Machine-learning estimates, not calculations

At the ML-r2SCAN level, diffusion of Pt-site Sc via Pt vacancies in Pt shows a migration barrier of 1.42 eV.

At the estimated r2SCAN level, diffusion of interstitial C in bixbyite Sc2O3 (space group Ia-3, no. 206) (charge state +2) shows a migration barrier of 1.77 eV.

According to ML-HSE06, Sn on Ga's site next to interstitial F in wurtzite GaN (space group P63mc) has a binding energy of the complex (positive = bound) for Sn_Ga (q = +1) + F_i (q = +1) -> (Sn_Ga–F_i) (q = +2) of -0.59 eV.

At the estimated HSE06 level, a complex of a Cu-on-Hf substitution and a N-on-O substitution in monoclinic HfO2 shows a binding energy of the complex (positive = bound) for Fermi level in the middle of the gap of -0.05 eV.

At the ML-predicted HSE06 level, a complex of a F interstitial defect and a H interstitial defect in zinc-blende BN (remark: shallow levels aren't counted) shows a (0/-2) thermodynamic transition level above the valence band edge of 5.18 eV.

According to estimated HSE06, a complex of an Y-on-Zr substitution and a vacancy on the Zr sublattice in monoclinic ZrO2 (space group P21/c, no. 14) (remark: shallow levels aren't counted) has a (-1/-3) thermodynamic transition level above the valence band edge of 2.14 eV.

At the ML-estimated HSE06 level, Te on O's site next to interstitial Cr in InGaZnO4 (space group P2/m) (an ordered alloy) (remark: shallow levels aren't counted) shows a (+3/+2) thermodynamic transition level above the valence band edge of 1.23 eV.

At the estimated HSE06 level, a complex of a Lu-on-Ga substitution and a Sn-on-Ga substitution in gallium arsenide GaAs shows a binding energy of the complex (positive = bound) for Lu_Ga (q = 0) + Sn_Ga (q = +1) -> (Lu_Ga–Sn_Ga) (q = +1) of -0.02 eV.

According to ML-predicted HSE06, a complex of a substitutional Pt dopant and a N interstitial defect in Si has a binding energy of the complex (positive = bound) for neutral pair from neutral constituents of 1.47 eV.

According to ML-HSE06, a complex of a Ga-on-S substitution and a H interstitial defect in zinc-blende ZnS has a binding energy of the complex (positive = bound) for neutral pair from neutral constituents of 2.59 eV.

According to ML-estimated HSE06, a complex of a S-on-O substitution and a Mn interstitial defect in hafnium zirconium oxide HfZrO4 (space group Pc, no. 7) (an ordered alloy) has a binding energy of the complex (positive = bound) for S_O (q = +4) + Mn_i (q = +4) -> (S_O–Mn_i) (q = +8) of -1.98 eV.

At the ML-HSE06 level, a complex of a Na-on-Al substitution and a Zn-on-Al substitution in aluminum nitride AlN shows a binding energy of the complex (positive = bound) for neutral pair from neutral constituents of 0.52 eV.

According to ML-HSE06, a complex of an Al-on-Ga substitution and a Ta-on-In substitution in CuAu-I ordered InGaAs2 (an ordered alloy) has a binding energy of the complex (positive = bound) for Al_Ga (q = 0) + Ta_In (q = 0) -> (Al_Ga–Ta_In) (q = 0) of -0.01 eV.

At the surrogate HSE06 level, O on N's site next to interstitial Li in beta-Si3N4 (space group P63/m) shows a binding energy of the complex (positive = bound) for Fermi level in the middle of the gap of -0.61 eV.

At the surrogate HSE06 level, a complex of a C-on-Zn substitution and a Nb-on-Zn substitution in zinc selenide ZnSe shows a binding energy of the complex (positive = bound) for C_Zn (q = 0) + Nb_Zn (q = +1) -> (C_Zn–Nb_Zn) (q = +1) of 0.52 eV.

At the surrogate HSE06 level, a complex of a Be-on-Ga substitution and a Ta-on-Ga substitution in beta-Ga2O3 (space group C2/m, no. 12) shows a binding energy of the complex (positive = bound) for Be_Ga (q = -1) + Ta_Ga (q = +2) -> (Be_Ga–Ta_Ga) (q = +1) of 1.08 eV.

At the surrogate HSE06 level, a complex of a Hf-on-Ge substitution and a Co interstitial defect in alpha-quartz GeO2 (space group P3121, no. 152) shows a binding energy of the complex (positive = bound) for Hf_Ge (q = 0) + Co_i (q = -1) -> (Hf_Ge–Co_i) (q = -1) of 0.6 eV.

According to ML-estimated HSE06, a complex of a Sc-on-Si substitution and a Zr-on-Si substitution in hafnon (HfSiO4) has a binding energy of the complex (positive = bound) for Sc_Si (q = +1) + Zr_Si (q = +1) -> (Sc_Si–Zr_Si) (q = +2) of 0.17 eV.

According to surrogate HSE06, a complex of an I-on-O substitution and a Lu-on-In substitution in bixbyite In2O3 (space group Ia-3, no. 206) (remark: shallow levels aren't counted) has a (+4/+3) thermodynamic transition level above the valence band edge of 0.17 eV.

According to surrogate HSE06, a complex of a Be-on-Mo substitution and a Lu-on-Mo substitution in 2H-MoS2 (remark: shallow levels aren't counted) has a (-2/-3) thermodynamic transition level above the valence band edge of 1.26 eV.

According to ML-predicted HSE06, a complex of a Cu interstitial defect and a H interstitial defect in α-quartz SiO2 (remark: shallow levels aren't counted) has a (+3/+2) thermodynamic transition level below the conduction band edge of 7.11 eV.

At the estimated HSE06 level, a complex of a Ga-on-Al substitution and a vacancy on the Al sublattice in aluminum arsenide AlAs shows a binding energy of the complex (positive = bound) for neutral pair from neutral constituents of 0.07 eV.

At the ML-estimated HSE06 level, In on C's site next to interstitial F in 4H-SiC (space group P63mc) (remark: shallow levels aren't counted) shows a (-1/-2) thermodynamic transition level above the valence band edge of 2.29 eV.

According to ML-HSE06, Ba on W's site next to a vacancy of Se in 2H-WSe2 (space group P63/mmc) (remark: shallow levels aren't counted) has a (-1/-2) thermodynamic transition level above the valence band edge of 1.13 eV.

According to estimated HSE06, a complex of a Ca-on-Y substitution and a Sc-on-Y substitution in cubic Y2O3 (space group Ia-3, no. 206) (remark: shallow levels aren't counted) has a (0/-1) thermodynamic transition level above the valence band edge of 0.86 eV.

At the ML-estimated HSE06 level, Nb on Sn's site next to Sn on O's site in rutile SnO2 (space group P42/mnm) shows a binding energy of the complex (positive = bound) for Nb_Sn (q = +1) + Sn_O (q = +2) -> (Nb_Sn–Sn_O) (q = +3) of 0.04 eV.

At the ML-r2SCAN level, diffusion of interstitial vanadium in fluorite-type CaF2 (space group Fm-3m, no. 225) (charge state +1) shows a migration barrier of 1.72 eV.

According to surrogate HSE06, a complex of a Re-on-In substitution and a Cu interstitial defect in indium phosphide InP has a binding energy of the complex (positive = bound) for Fermi level in the middle of the gap of -0.08 eV.

At the ML-predicted HSE06 level, a complex of a K-on-Sn substitution and a Te-on-O substitution in romarchite (SnO) (remark: shallow levels aren't counted) shows a (+1/0) thermodynamic transition level above the valence band edge of 0.31 eV.

According to surrogate HSE06, diffusion of interstitial Cr in rhombohedral YOF (space group R-3m, no. 166) (charge state 0) has a migration barrier of 1.89 eV.

According to surrogate r2SCAN, diffusion of Rh-site O via Rh vacancies in Rh has a migration barrier of 1.1 eV.

At the ML-HSE06 level, a complex of an Y-on-Al substitution and a Cr interstitial defect in rhombohedral perovskite LaAlO3 shows a binding energy of the complex (positive = bound) for Y_Al (q = 0) + Cr_i (q = +1) -> (Y_Al–Cr_i) (q = +1) of 0.21 eV.